CuCa/ZrO2 interface | ML-r²SCAN (remark: a learned potential made the glass) | work of adhesion Wad for rigid separation: 2.9 J/m^2
Nb3Sb/HfO2 interface | ML-r²SCAN (remark: a learned potential made the glass) | work of adhesion Wad for rigid separation: 1.2 J/m^2
crystalline ScZrN2/ZrO2 interface | ML-r²SCAN (remark: a learned potential made the glass) | work of adhesion Wad for rigid separation: 2.4 J/m^2
Ga3Bi/ZrO2 interface | ML-r²SCAN (remark: a learned potential made the glass) | work of adhesion Wad for rigid separation: 0.5 J/m^2
crystalline ZrW/Al2O3 interface | ML-r²SCAN (remark: a learned potential made the glass) | work of adhesion Wad for rigid separation: 3.8 J/m^2
crystalline Zr3Al/Al2O3 interface | ML-r²SCAN (remark: a learned potential made the glass) | work of adhesion Wad for rigid separation: 3.4 J/m^2
BeIn/SiO2 interface | ML-r²SCAN (remark: a learned potential made the glass) | work of adhesion Wad for rigid separation: 0.4 J/m^2
crystalline Ta3Mo/ZrO2 interface | ML-r²SCAN (remark: a learned potential made the glass) | work of adhesion Wad for rigid separation: 3.5 J/m^2
Ta3Ru/Al2O3 interface, with 4.5 O/nm² at the interface | ML-r²SCAN (remark: a learned potential made the glass) | work of adhesion Wad for rigid separation: 2.5 J/m^2
crystalline Nb3N/ZrO2 interface | ML-r²SCAN (remark: a learned potential made the glass) | work of adhesion Wad for rigid separation: 3.3 J/m^2
CdZr/ZrO2 interface | ML-r²SCAN (remark: a learned potential made the glass) | work of adhesion Wad for rigid separation: 2.2 J/m^2
crystalline Hf3TaC4/ZrO2 interface | ML-r²SCAN (remark: a learned potential made the glass) | work of adhesion Wad for rigid separation: 2.2 J/m^2
Mo3Al/HfO2 interface | ML-r²SCAN (remark: a learned potential made the glass) | work of adhesion Wad for rigid separation: 2.3 J/m^2
OsHf on amorphous SiO2 | ML-r²SCAN (remark: a learned potential made the glass) | work of adhesion Wad for rigid separation: 2.5 J/m^2
Al3Ca on amorphous Al2O3 with 4.5 O/nm² between them | ML-r²SCAN (remark: a learned potential made the glass) | work of adhesion Wad for rigid separation: 2.2 J/m^2
Sc3Mo/ZrO2 interface | ML-r²SCAN (remark: a learned potential made the glass) | work of adhesion Wad for rigid separation: 4.6 J/m^2
crystalline MoTaN2/Al2O3 interface, with 4.5 O/nm² at the interface | ML-r²SCAN (remark: a learned potential made the glass) | work of adhesion Wad for rigid separation: 3.7 J/m^2
W3Cd/SiO2 interface | ML-r²SCAN (remark: a learned potential made the glass) | work of adhesion Wad for rigid separation: 0.7 J/m^2
largely disordered Zr3Ni/Al2O3 interface | ML-r²SCAN (remark: a learned potential made the glass) | work of adhesion Wad for rigid separation: 3.9 J/m^2
largely disordered Ca3Ni/SiO2 interface | ML-r²SCAN (remark: a learned potential made the glass) | work of adhesion Wad for rigid separation: 3.2 J/m^2
Au3La/HfO2 interface | ML-r²SCAN (remark: a learned potential made the glass) | work of adhesion Wad for rigid separation: 2.1 J/m^2
crystalline Pt3Tc/ZrO2 interface | ML-r²SCAN (remark: a learned potential made the glass) | work of adhesion Wad for rigid separation: 1.9 J/m^2
crystalline Au3Ta on amorphous HfSiO4 with 2 O/nm² between them | ML-r²SCAN (remark: a learned potential made the glass) | work of adhesion Wad for rigid separation: 1.6 J/m^2
largely disordered HfIr/HfO2 interface | ML-r²SCAN (remark: a learned potential made the glass) | work of adhesion Wad for rigid separation: 4.3 J/m^2
largely disordered AlHf/Al2O3 interface | ML-r²SCAN (remark: a learned potential made the glass) | work of adhesion Wad for rigid separation: 3.0 J/m^2
NbSi3/Al2O3 interface | ML-r²SCAN (remark: a learned potential made the glass) | work of adhesion Wad for rigid separation: 1.3 J/m^2
Pt3Tl/ZrO2 interface | ML-r²SCAN (remark: a learned potential made the glass) | work of adhesion Wad for rigid separation: 0.8 J/m^2
crystalline MgW on amorphous Al2O3 | ML-r²SCAN (remark: a learned potential made the glass) | work of adhesion Wad for rigid separation: 2.6 J/m^2
Re3Ta/Al2O3 interface | ML-r²SCAN (remark: a learned potential made the glass) | work of adhesion Wad for rigid separation: 2.7 J/m^2
Ca3Ti on amorphous SiO2 | ML-r²SCAN (remark: a learned potential made the glass) | work of adhesion Wad for rigid separation: 3.2 J/m^2
Ir3Ga/HfO2 interface | ML-r²SCAN (remark: a learned potential made the glass) | work of adhesion Wad for rigid separation: 1.7 J/m^2
CuTa/ZrO2 interface | ML-r²SCAN (remark: a learned potential made the glass) | work of adhesion Wad for rigid separation: 2.2 J/m^2